Formula & Symmetry & Case & Method & Remark & Result \\
\hline
silicon & P6$_3$/mmc, no. 194 & scandium at an interstitial site & ML-DD-RSH-CAM & further charges may be stable & donor level (+/0) above E$_v$ 0.72 eV \\
Mn$_2$Fe$_5$O$_2$N$_6$ & R3m, no. 160 & - & ML-r2SCAN & - & modulus of rigidity 46.8 GPa \\
Ti$_5$Co$_4$Zn & P1, no. 1 & - & ML-r2SCAN & - & predicted bandgap energy 0.00 eV \\
Al-Hf-Ti-O glass (cation ratio Al:Hf:Ti = 84:11:5) & - & - & ML-r2SCAN with HSE06's shift & a learned potential made the glass; this method failed a lab check & predicted optical band gap (Tauc) 4.45 eV \\
Os$_3$La$_2$Sb$_5$ & I-43m, no. 217 & (100) slab & an ML model of the study of adsorption in HSE06 (starting from r2SCAN+rVV10's structures) & - & O adsorption energy (HSE06) -0.78 eV \\
Nb$_5$As$_6$ & Cmmm, no. 65 & - & ML-r2SCAN & without LO-TO splitting & highest Γ-point phonon frequency 301 cm^-1 \\
Fe3Ni4 & I4/mmm & (110) surface & an ML model of the study of adsorption in HSE06+D4 (starting from r2SCAN's structures) & - & E$_{ads}$ of H$_2$O (HSE06+D4) -0.62 eV \\
amorphous Si53Ba40Bi7 oxide & - & - & ML-r2SCAN+rVV10 & a learned potential made the glass & volumetric mass density 4.33 g cm⁻³ \\
aluminum titanium indium oxide glass (Al$_{0.48}$Ti$_{0.28}$In$_{0.24}$O$_{1.64}$) & - & - & ML-r2SCAN+rVV10 & a learned potential made the glass & volumetric mass density 4.35 g cm⁻³ \\
AgVO$_3$·H$_2$O & Pnma, no. 62 & - & ML-r2SCAN+rVV10 & - & predicted bandgap energy 2.04 eV \\
ditantalum silicide & I4/mcm, no. 140 & neutral tantalum-site vacancy, Ta-rich regime & ML-r2SCAN & - & formation energy E$_f$ 3.39 eV \\
AlGaSb$_2$ (001)/RhPb interface & - & - & ML-r2SCAN & - & interfacial energy γ 0.13 J m-2 \\
ZnGeP2 & I-42d & Fe on Zn's site & ML-r2SCAN with HSE06 band edges & further charges may be stable & donor level (+/0) above E$_v$ 0.19 eV \\
RbYZn2GeS6 & P21 & - & ML-r2SCAN+rVV10 & - & m$_h$ 1.37 m_0 \\
MnKAlS$_4$ & R3m, no. 160 & - & ML-r2SCAN+rVV10 & - & bulk modulus B$_0$ 45.5 GPa \\
Al$_2$CuMoSeO$_{10}$ & P1, no. 1 & 300 K & ML-r2SCAN & - & lattice thermal conductivity κ$_{pure}$ of isotopically pure material 6.5 W/m-K \\
amorphous Hf0.8Ba0.2O1.8 on monolayer WS2 & - & - & ML-r2SCAN with hybrid band edges & a learned potential made the glass; this method failed a lab check & conduction band offset (CBO, Hf$_{0.8}$Ba$_{0.2}$O$_{1.8}$ relative to WS$_2$) 2.70 eV \\
amorphous Ti70Mg15Ni15 oxide & - & - & ML-r2SCAN+rVV10 & a learned potential made the glass & E 123 GPa \\
CdSe/Al$_{0.25}$Ga$_{0.75}$As$_{0.5}$Sb$_{0.5}$ heterojunction on CdTe(001) & - & - & ML-HSE06 + SOC & this method failed a lab check & CBO (Al$_{0.25}$Ga$_{0.75}$As$_{0.5}$Sb$_{0.5}$ − CdSe) 0.19 eV \\
amorphous Al51Hf49 oxynitride with 19% N & - & - & ML-r2SCAN with HSE06's shift & a learned potential made the glass; this method failed a lab check & predicted optical band gap (Tauc) 4.35 eV \\
HfNi gate on a-HfO$_2$ & - & - & ML-r2SCAN & a learned potential made the glass & rigid work of separation 3.53 J m-2 \\
orthorhombic MnSc₃C₄ & Immm & - & ML-r2SCAN & - & electron-phonon resistivity at 300 K 44.6 μΩ-cm \\
Ni2RhCrO4 & P-3m1 & - & ML-r2SCAN+U and HSE06 & - & static ε$_r$ 10.2 \\
IrNi3Ge4 & P4/mmm & - & ML-r2SCAN & - & Drude plasma energy ħΩ_p 4.76 eV \\